Surrogate-model predictions

Task: estimate the ML-estimated HSE06 result for interstitial Be next to interstitial Mn in C (space group Fd-3m) (remark: shallow levels aren't counted).
Answer: charge transition level (+1/0) below the conduction band minimum 1.2 eV

Q: What does ML-estimated HSE06 give for Sr replacing an Al atom beside Ca substituting for Al in θ-Al2O3?
A: The binding energy evaluated at the valence band's top is 0.5 eV.